Surrogate-model predictions

compound, method, remark, W_sep [J/m^2]
P4/nmm WO₃(001) on P-43m Cu₃NbS₄(100), ML-predicted r2SCAN+rVV10, -, 0.5
Pm-3m YPt₃(100) on P-3m1 Hf₂N₂S(01-11), ML-predicted r2SCAN+rVV10, this method failed a lab check: work of separation, 1.97
P63mc CdSe(0001)B on Pnma ThSe2(001), ML-predicted r2SCAN+rVV10, -, 0.98
P2₁/m ZrTe₃(10-1) on Pm-3m FeCo(110), ML-predicted r2SCAN+rVV10, -, 2.06
Cmcm NbB(010) on P-6m2 MoP(0001), ML-predicted r2SCAN+rVV10, -, 5.09
P6₃/mmc Nb₂AlC(0001) on P6₃/mmc Tb(0001), ML-predicted r2SCAN+rVV10, -, 3.27
P4₂/nmc ZrO₂(001) on R-3m SrCeN₂(10-14), ML-predicted r2SCAN+rVV10, -, 1.55
P6₃/mmc Be(10-11) on Pmmn Cu₃Al(021), ML-predicted r2SCAN+rVV10, -, 3.27
Pm-3m ScPt₃(100) on R-3m CaCN₂(01-12), ML-predicted r2SCAN+rVV10, this method failed a lab check: work of separation, 1.05
Pm-3m TiRu(110) on Fm-3m LaS(100), ML-predicted r2SCAN+rVV10, -, 2.09
Pm-3m VTc(110) on P6₃/mmc Ho(0001), ML-predicted r2SCAN+rVV10, -, 3.6
Pm-3m ThTe(110) on P-4m2 Si₃Ge(112) [diamond structure (110)], ML-predicted r2SCAN+rVV10, this method failed a lab check: work of separation, 2.17
Fm-3m Cs2TeBr6(100) on P21/c ZnAs2(100), ML-predicted r2SCAN+rVV10, -, 0.28
Ibam Ti₆Ge₅(010) on Pnma PtSi(101), ML-predicted r2SCAN+rVV10, -, 3.06
R-3m KDyS2(0001) on I41/amd YVO4(100), ML-predicted r2SCAN+rVV10, -, 0.32
Fm-3m CeO₂(110) on F-43m GaSb(110), ML-predicted r2SCAN+rVV10, -, 0.47
Fm-3m Fe₃Al(100) on I-42d CuPN₂(101), ML-predicted r2SCAN+rVV10, this method failed a lab check: work of separation, 3.23
Fm-3m Pt(111) on P-3m1 La₂O₂S(0001), ML-predicted r2SCAN+rVV10, this method failed a lab check: work of separation, 1.37
Fm-3m Al(100) on C2/m TiO(001), ML-predicted r2SCAN+rVV10, -, 1.82
P4/mmm FePt(101) on Im-3m Nb(110), ML-predicted r2SCAN+rVV10, -, 4.61
IrSi(011) (MnP type) with a CuPd(110) overlayer, ML-predicted r2SCAN+rVV10, "this method has passed no lab check, and failed one on pairs that react", 3.27
Fm-3m TiC(100) on I4/mmm In(101), ML-predicted r2SCAN+rVV10, -, 1.58
P-6m2 WN(0001) on F-43m GaSb(111)B, ML-predicted r2SCAN+rVV10, this method failed a lab check: work of separation, 3.04
P-3m1 BaMg2Sb2(0001) on F-43m InAs(110), ML-predicted r2SCAN+rVV10, -, 0.69
Pm-3m PdCu₃(100) on I-42d CaGeN₂(100), ML-predicted r2SCAN+rVV10, this method failed a lab check: work of separation, 2.4
P4/mmm TiAlN₂(001) [rock salt (100)] on P-6m2 InSe(0001), ML-predicted r2SCAN+rVV10, this method failed a lab check: work of separation, 0.82
Fm-3m Ag(110) on Pm-3m KMgH₃(110), ML-predicted r2SCAN+rVV10, this method failed a lab check: work of separation, 1.05
Fm-3m Rh(111) on Fd-3m ScNi₂(110), ML-predicted r2SCAN+rVV10, -, 4.8
P6₃mc ZnO(10-10) on P2₁3 RuSi(100), ML-predicted r2SCAN+rVV10, -, 1.66
Im-3m Ta(100) on Pnma SnS(100), ML-predicted r2SCAN+rVV10, this method failed a lab check: work of separation, 2.88
Fm-3m PaAs(100) on Cmcm BaPdS₂(010), ML-predicted r2SCAN+rVV10, this method failed a lab check: work of separation, 0.95
Pm-3m PrCd(111) on P6₂22 NbSi₂(0001), ML-predicted r2SCAN+rVV10, -, 2.5